Surrogate-model predictions

HfO4Zr (space group Pc, #7), Sc-Y pair (Sc(Zr)–Y(Zr)), atomically ordered alloy; ML-predicted HSE06; association energy (> 0 is attractive) for (Sc(Zr)-Y(Zr))^0 from Sc(Zr)^0 + Y(Zr)^0: 0.9 eV
monoclinic HfO2, In-Ni pair (In(Hf)–Ni(i)); surrogate HSE06; association energy (> 0 is attractive) for Fermi level in the middle of the gap: 0.56 eV
monoclinic Ga2O3, I-Mn pair (I(O)–Mn(Ga)); surrogate HSE06; association energy (> 0 is attractive) for (I(O)-Mn(Ga))^+ from I(O)^+ + Mn(Ga)^0: 0.38 eV
baddeleyite (O2Zr), C-Be pair (C(O)–Be(i)); ML-HSE06; association energy (> 0 is attractive) for neutral pair from neutral constituents: 4.93 eV
AlN, Y-O pair (Y(Al)–O(i)); ML-predicted HSE06; association energy (> 0 is attractive) for neutral pair from neutral constituents: 0.57 eV
GaN, S-Si pair (S(N)–Si(N)); ML-estimated HSE06; association energy (> 0 is attractive) for (S(N)-Si(N))^2+ from S(N)^+ + Si(N)^+: -0.14 eV
BN (space group F-43m), Ca on B's site next to interstitial Cr; ML-predicted HSE06; association energy (> 0 is attractive) for (Ca(B)-Cr(i))^- from Ca(B)^- + Cr(i)^0: 0.94 eV
GaInO4Zn (space group P2/m, #10), Cd-Y pair (Cd(In)–Y(In)), atomically ordered alloy; ML-predicted HSE06; association energy (> 0 is attractive) for (Cd(In)-Y(In))^0 from Cd(In)^0 + Y(In)^0: 0.1 eV
CuAu-I ordered As2GaIn, Zn-Cr pair (Zn(Ga)–Cr(i)), atomically ordered alloy; ML-estimated HSE06; association energy (> 0 is attractive) for (Zn(Ga)-Cr(i))^0 from Zn(Ga)^- + Cr(i)^+: 0.5 eV
rutile GeO2, Ba-Sr pair (Ba(Ge)–Sr(Ge)); ML-estimated HSE06; association energy (> 0 is attractive) for (Ba(Ge)-Sr(Ge))^2- from Ba(Ge)^- + Sr(Ge)^-: 1.28 eV
2H-MoS2 (space group P63/mmc, #194), P-Li pair (P(S)–Li(i)); ML-estimated HSE06; association energy (> 0 is attractive) for (P(S)-Li(i))^0 from P(S)^- + Li(i)^+: 0.58 eV
Ge, Te-Li pair (Te(Ge)–Li(i)); surrogate HSE06; association energy (> 0 is attractive) for (Te(Ge)-Li(i))^+ from Te(Ge)^2+ + Li(i)^+ + 2 e⁻: 0.06 eV
rutile O2Ti, Hf-vacancy pair (Hf(Ti)–V(O)); ML-estimated HSE06; association energy (> 0 is attractive) for (Hf(Ti)-V(O))^0 from Hf(Ti)^0 + V(O)^0: -0.27 eV
α-quartz SiO2 (space group P3221), Zn on Si's site next to interstitial K; estimated HSE06; association energy (> 0 is attractive) for neutral pair from neutral constituents: 7.47 eV
α-Al2O3, Be-vacancy pair (Be(Al)–V(O)); estimated HSE06; association energy (> 0 is attractive) for (Be(Al)-V(O))^2+ from Be(Al)^0 + V(O)^2+: 1.25 eV
rhombohedral AlLaO3, Se-Sr pair (Se(O)–Sr(La)); estimated HSE06; association energy (> 0 is attractive) for (Se(O)-Sr(La))^- from Se(O)^0 + Sr(La)^-: 0.08 eV
zinc-blende GaAs (space group F-43m), Ge on Ga's site next to Si on As's site; ML-HSE06; association energy (> 0 is attractive) for (Ge(Ga)-Si(As))^0 from Ge(Ga)^+ + Si(As)^-: 0.58 eV
diamond cubic Si (space group Fd-3m), Ga on Si's site next to P on Si's site; ML-estimated HSE06; association energy (> 0 is attractive) for neutral pair from neutral constituents: 1.93 eV
α-OSn (space group P4/nmm, #129), Cd-vacancy pair (Cd(Sn)–V(Sn)); estimated HSE06; association energy (> 0 is attractive) for (Cd(Sn)-V(Sn))^2- from Cd(Sn)^0 + V(Sn)^2-: 0.32 eV
zinc-blende CSi, Cl-Cu pair (Cl(C)–Cu(i)); ML-predicted HSE06; association energy (> 0 is attractive) for (Cl(C)-Cu(i))^4+ from Cl(C)^3+ + Cu(i)^+: -1.13 eV
cubic diamond (C), B-Se pair (B(C)–Se(C)); ML-estimated HSE06; association energy (> 0 is attractive) for (B(C)-Se(C))^- from B(C)^- + Se(C)^0: 0.47 eV
GaP, O-Sn pair (O(P)–Sn(Ga)); estimated HSE06; association energy (> 0 is attractive) for (O(P)-Sn(Ga))^2+ from O(P)^+ + Sn(Ga)^+: -0.38 eV
fluorite CeO2, F-Ni pair (F(O)–Ni(i)); ML-predicted HSE06; association energy (> 0 is attractive) for neutral pair from neutral constituents: 0.25 eV
zinc-blende InP (space group F-43m), Al on In's site next to interstitial Cl; estimated HSE06; association energy (> 0 is attractive) for Fermi level at the conduction band minimum: 0.25 eV
bixbyite In2O3, Ca-H pair (Ca(In)–H(i)); ML-predicted HSE06; association energy (> 0 is attractive) for (Ca(In)-H(i))^+ from Ca(In)^0 + H(i)^+: 0.46 eV
zinc-blende SZn (space group F-43m, #216), Ag-Sc pair (Ag(Zn)–Sc(Zn)); ML-HSE06; association energy (> 0 is attractive) for Fermi level at the conduction band minimum: 0.11 eV
tetragonal rutile O2Sn, B-Ga pair (B(Sn)–Ga(Sn)); ML-estimated HSE06; association energy (> 0 is attractive) for (B(Sn)-Ga(Sn))^+ from B(Sn)^+ + Ga(Sn)^0: 1.04 eV
beta-N4Si3, Sn-Ti pair (Sn(Si)–Ti(Si)); estimated HSE06; association energy (> 0 is attractive) for (Sn(Si)-Ti(Si))^0 from Sn(Si)^0 + Ti(Si)^0: -0.02 eV
cubic AsB (space group F-43m, #216), vacancy-Ni pair (V(B)–Ni(i)); ML-estimated HSE06; association energy (> 0 is attractive) for neutral pair from neutral constituents: 1.12 eV
2H-Se2W (space group P63/mmc, #194), Cl-F pair (Cl(Se)–F(i)); ML-predicted HSE06; association energy (> 0 is attractive) for (Cl(Se)-F(i))^0 from Cl(Se)^+ + F(i)^-: 0.7 eV
zinc-blende SiGe (space group F-43m), interstitial O next to interstitial vanadium (V, which isn't a vacancy), an ordered alloy; surrogate HSE06; association energy (> 0 is attractive) for (O(i)-vanadium(i))^+ from O(i)^0 + vanadium(i)^+: 0.64 eV
cubic Sc2O3 (space group Ia-3), Ge on Sc's site next to interstitial Fe; ML-HSE06; association energy (> 0 is attractive) for Fermi level at the conduction band minimum: 0.94 eV